Machine-learning estimates, not calculations

We ran ML-predicted r²SCAN+rVV10 on P6/mmm MgB2(10-11) on Pn-3m Cu2O(110) (remark: this method failed a lab check: work of separation) and found that its interface separation energy is 1.93 J/m^2.
We ran ML-predicted r²SCAN+rVV10 on cubic Ge(111) with a rhombohedral CrI3(0001) overlayer and found that its interface separation energy is 0.41 J/m^2.